Estimates, from a fitted model

For each compound: ML-estimated fundamental band gap [electron volts]; ML-estimated Young's modulus [GPa]
Cd$_{0.4}$Sr$_{0.6}$O, 3.26 134
CdCu$_{1.96}$Ag$_{0.04}$SnSe$_{4}$ [I$\bar{4}$2m], 0.94 56
K2HgSe2(H2O)2, 2.41 22.9
Ba$_{3}$GeSb$_{2}$Se$_{8}$, 1.11 42.7
In$_{3}$Rh$_{2}$S$_{3}$, 0.86 104
Y0.05Sc0.95PdSb, 0.23 125
TlSnSi$_{2}$AsO$_{8}$, 4.07 79
In$_{2}$SiPbSe$_{6}$, 1.79 40.9
KAg$_{2}$TiS$_{4}$ [I$\bar{4}$2m], 1.82 32.8
Sr$_{4}$ZrN$_{4}$ [P$\bar{1}$], 1.66 87
EuHgSnSe$_{4}$ [Ama2], 1.81 40.3
TaAg$_{3}$S$_{4}$, 2.61 26.5
Tl$_{2}$VGa$_{3}$O$_{8}$, 3.01 70
PbS$_{0.98}$Se$_{0.02}$, 0.42 74
PrTaSi$_{3}$O$_{10}$, 5.29 147
KSbS$_{1.2}$Se$_{0.8}$, 1.64 25.3
FeBrO, 2.30 47.4
CuCOBr, 3.02 21.3
Rb2Ca(SeS3)2, 2.31 27.1
Ar$_{0.94}$Ge$_{0.06}$ [Fm$\bar{3}$m], 10.01 6.8
Na$_{2}$In$_{2}$SiSe$_{6}$, 2.64 27.9
Li$_{2}$Mn$_{2}$S$_{3}$O$_{12}$, 6.07 69
Sn$_{0.9}$Ti$_{0.1}$O$_{2}$, 3.91 258
K$_{1.8}$Rb$_{1.2}$BiSe$_{3}$, 1.65 21.7